Compound; Symmetry; Functional; Poisson ratio (ν)
YCuAl3; I4mm; ML-DFT-r2SCAN; 0.24
Rh3Ir9Ag3Ga6La; R-3m, No. 166; ML-DFT-r2SCAN; 0.33
yttrium palladium telluride (Y5PdTe4); I4/mmm, No. 139; ML-DFT-r2SCAN; 0.29
gadolinium nickel telluride (Gd2Ni2Te5); P4/mmm, No. 123; ML-r2SCAN+U; 0.32
BaHgCrBr6; C2; ML-DFT-r2SCAN; 0.34
Hf-Zr-Mn compound HfZr3Mn8; R3m, No. 160; ML-DFT-r2SCAN; 0.13
NiCa2Ge2O7; P-1, No. 2; ML-r2SCAN+U; 0.31
Ir2Sn3AgGa2Y4; Cmc2_1, No. 36; ML-DFT-r2SCAN; 0.28
Zr-Ti-Bi compound Zr2TiBi; P4/mmm, No. 123; ML-DFT-r2SCAN; 0.30
lanthanum scandium chromium germanide (LaSc2CrGe7); Pmmm, No. 47; ML-DFT-r2SCAN; 0.23
barium hafnium arsenide (BaHfAs); P2_13, No. 198; ML-r2SCAN+rVV10; 0.30
Ba-Au-Ga-Al compound Ba2AuGa4Al3; P-4m2, No. 115; ML-DFT-r2SCAN; 0.28
praseodymium(III) oxide; P-42_1c, No. 114; ML-DFT-r2SCAN; 0.33
YPd4Pt; C2/m; ML-DFT-r2SCAN; 0.35
SrCu2GaSn; P4/nmm; ML-DFT-r2SCAN; 0.32
C12H24Cl2CaN6O7; C2, No. 5; ML-r2SCAN+rVV10; 0.34